Machine-learning estimates, not calculations

An extra, interstitial Co atom beside Br on the Te site in zinc-blende CdTe was studied in estimated HSE06 (remark: shallow levels aren't counted), where its +2/0 level, VBM-referenced equals 1.42 eV.